# Surrogate-model predictions for real and hypothetical materials

CdAsPO6 (space group Imm2), (110) surface by ML-r2SCAN => occupied surface-state energy relative to the VBM 0.465 eV
(21-34) AlSc3O6 surface (space group R-3) by ML-r2SCAN => occupied surface-state energy relative to the VBM 0.91 eV
(0 1 0) AuLiS5 surface (space group Ibam) by ML-r2SCAN => occupied surface-state energy relative to the VBM 0.157 eV
Zn2PdF8 (space group C2/m), (11-1) surface by ML-r2SCAN => occupied surface-state energy relative to the VBM 0.371 eV